compound, functional, remark, energy of formation ΔE_f [eV atom⁻¹]
"a-Ta-C (37 at.% C, balance Ta, ρ = 2.101 g/cm³)", ML-r²SCAN+rVV10, a learned potential made the glass, -0.26
amorphous Y76Si24 oxide, ML-r²SCAN+rVV10, a learned potential made the glass, -3.66
"non-crystalline S-Te-P-Ge (44 at.% Te, 8 at.% P and 2 at.% Ge, balance S)", ML-r²SCAN+rVV10, a learned potential made the glass, 0.04
amorphous Ni77Hf23 oxide, ML-r²SCAN+rVV10, a learned potential made the glass, -2.21
"a-Ni-Ta-La (19 at.% Ta and 13 at.% La, balance Ni)", ML-r2SCAN, a learned potential made the glass, -0.14
"non-crystalline Se-Bi-Sn (12 at.% Bi and 4 at.% Sn, balance Se)", ML-r²SCAN+rVV10, a learned potential made the glass, -0.01
non-crystalline Zr₇H₃ (ρ = 1.916 g/cm³), ML-r²SCAN+rVV10, a learned potential made the glass, -0.24
amorphous Hf32Zr28Al25Ni15 oxynitride with 45% N, ML-r²SCAN+rVV10, a learned potential made the glass, -2.48
amorphous Si65Zr19Mg16 oxynitride with 58% N, ML-r²SCAN+rVV10, a learned potential made the glass, -1.96
"non-crystalline P-H (41 at.% H, balance P, ρ = 2.084 g/cm³)", ML-r²SCAN+rVV10, a learned potential made the glass, 0.16
"non-crystalline Te-Se-P (25 at.% Se and 10 at.% P, balance Te)", ML-r²SCAN+rVV10, a learned potential made the glass, 0.11
non-crystalline aluminum tungsten yttrium oxide (Al₀.₅₁W₀.₃₅Y₀.₁₄O₂.₀₂₅), ML-r²SCAN+rVV10, a learned potential made the glass, -2.85
non-crystalline Ti-Y-Si-O (cation ratio Ti:Y:Si = 89:9:2), ML-r²SCAN+rVV10, a learned potential made the glass, -3.35
amorphous Zr27Sc73, ML-r²SCAN+rVV10, a learned potential made the glass, 0.11
non-crystalline silicon aluminum zirconium oxide (Si₀.₆₃Al₀.₃₄Zr₀.₀₃O₁.₈₃), ML-r²SCAN+rVV10, a learned potential made the glass, -3.03
non-crystalline Al₁₈Si₁₄.₁Sr₁₁.₉O₃₄.₂N₂₁.₉, ML-r²SCAN+rVV10, a learned potential made the glass, -2.42
non-crystalline Hf₂₈La₇.₆Y₄.₄O₃₂.₄N₂₇.₆, ML-r²SCAN+rVV10, a learned potential made the glass, -2.79
"non-crystalline Se-Si-Ge (23 at.% Si and 8 at.% Ge, balance Se)", ML-r²SCAN+rVV10, a learned potential made the glass, -0.32
amorphous W56N44 oxide, ML-r²SCAN+rVV10, a learned potential made the glass, -1.91
amorphous Fe44Zr23Co16B17, ML-r2SCAN, a learned potential made the glass, -0.06
amorphous Al83Hf17 oxynitride with 21% N, ML-r²SCAN+rVV10, a learned potential made the glass, -2.87
amorphous Cr45N55 at 2.615 g/cm³, ML-r²SCAN+rVV10, a learned potential made the glass, -0.37
amorphous Sb44As10Se46, ML-r²SCAN+rVV10, a learned potential made the glass, -0.10
"non-crystalline Ge-S (36 at.% S, balance Ge)", ML-r²SCAN+rVV10, a learned potential made the glass, -0.05